Machine-learning estimates, not calculations

Q: What does estimated HSE06 give for C on N's site next to Nb on Ga's site in alpha-GaN (remark: shallow levels aren't counted)?
A: The ε(+1/0) referenced to the valence band edge is 2.8 eV.

Q: What does surrogate HSE06 give for the Mo_Ti-Y_Ti complex in anatase TiO2 (remark: shallow levels aren't counted)?
A: The +2/+1 thermodynamic level (from VBM) is 0.77 eV.